Surrogate-model predictions for possibly hypothetical materials (not simulated directly)

| Compound | Symmetry | Case | Theory | Remark | Result |
|---|---|---|---|---|---|
| cubic NaCl(100)/tetragonal CuGaS2(101) interface, lattice match 2 | - | - | ML-r2SCAN+rVV10 | this method failed a lab check | ideal work of separation (W_sep) 0.23 J/m^2 |
| P6/mmm LaZn5(10-10) on P3m1 CuScS2(11-20) | - | - | ML-r2SCAN+rVV10 | this method failed a lab check | ideal work of separation (W_sep) 1.58 J/m^2 |
| CdMg2Se3 | C2 | (100) surface | ML-r²SCAN | - | VBM depth below vacuum 6.43 eV |
| ordered BaSi0.5Ge1.5O5 | P-1 | - | ML-r²SCAN | - | direction-averaged coefficient of linear thermal expansion (CLTE) at 300 K 8.3 ppm/K |
| amorphous TaTiB alloy (atomic ratio Ta:Ti:B = 69:25:6) | - | - | ML-r²SCAN | a learned potential made the glass | ΔEf 0.11 eV atom⁻¹ |
| niobium monoarsenide (NbAs) | Pm-3m | - | ML-r²SCAN | - | predicted bandgap energy 0.00 eV |
| GaSb(001)–Re3B interface | - | - | ML-r²SCAN | - | energy per unit interface area 1.75 J/m^2 |
| Pr2HfO5 | C2/c | Pr migration by the vacancy mechanism, charge: 3, path: the easiest | ML-r2SCAN+U on a learned potential's paths | - | diffusion barrier 2.41 eV |
| Ca1 Se8 Sn1 Ta2 | Amm2 | - | ML-r2SCAN+rVV10 | - | E_form -0.91 eV atom⁻¹ |
| Rh4 Ti1 | I4/m | - | ML-r²SCAN | - | Drude plasma energy ħΩ_p 3.98 eV |
| HfO2–crystalline AuNb interface | - | - | ML-r²SCAN | a learned potential made the glass | ideal work of separation with unrelaxed surfaces 2.74 J/m^2 |
| In1 O3 Sm1 | R3c | at 300 K | ML-r²SCAN | - | lattice thermal conductivity without isotope scattering 7.8 W/m·K |
| AlZn2InAs2S2 | Pca21 | - | ML-HSE | - | ε_inf 7.03 |
| Ga4AlSb5 | R3m | - | ML-r²SCAN | - | r2SCAN electronic dielectric constant 14.1 |
| α-CdP2(100) on top of tetragonal CuGaSe2(110) | - | - | ML-r2SCAN+rVV10 with HSE06 band edges | - | valence band lineup (film measured from the substrate) -0.21 eV |
| Pt1 Ti5 Zn2 | I4/mmm | (301) face | ML-RPBE | - | work function Φ 4.09 eV |